tetragonal In2GaAlP4 (indium gallium aluminum phosphide) (I-42m), evaluated at temperature T = 300 K / ML-r²SCAN / percent 4-phonon contribution to τ⁻¹ of heat-carrying phonons: 11.9